# ML estimates for known or invented materials

ThWB4 [Cmmm], (110) surface / ML-DFT (r2SCAN) / γ_surf 2.4 J m-2
Cr3Ba on amorphous HfO2 / ML-DFT (r2SCAN) (remark: a learned potential made the glass; this method failed a lab check) / effective work function 3.3 eV
Ca1 Pb1 Se3 Sr1 [I4mm] / ML-r²SCAN+rVV10 / conduction-band effective mass 0.25 m_0
L12 Cu₃Zn, (110) face / ML-DFT (r2SCAN) / work function φ 4.5 eV